Machine-learning estimates (not simulated directly).

Cu1 S3 Sr1 Y1 in Pnma, #62 was studied in ML-r2SCAN, where its elastic shear modulus equals 35.0 GPa.
Within ML-r2SCAN, Cu1 Li3 Mn4 P4 in P-42m, #111 is found to have an elastic shear modulus of 46.6 GPa.
Within ML-PBEsol, As2 Bi4 Cd3 in P-1, #2 is found to have an elastic shear modulus of 13.1 GPa.
Within ML-r2SCAN, Fe4 Nb5 Pd1 in C2/m, #12 is found to have an elastic shear modulus of 55 GPa.